# Properties predicted by machine learning for materials that may not exist (not first-principles results)

2L-CsHg5Cl11 / ML-r²SCAN+rVV10 (remark: this method failed a lab check) / work of separation W_sep 0.38 J/m²
2L-ScV / ML-r²SCAN+rVV10 (remark: this method failed a lab check) / work of separation W_sep 0.37 J/m²
2L-MnGeTe3 / ML-r²SCAN+rVV10 (remark: this method failed a lab check) / work of separation W_sep 0.33 J/m²
bilayer Ta3SeI7 / ML-r²SCAN+rVV10 (remark: this method failed a lab check) / work of separation W_sep 0.26 J/m²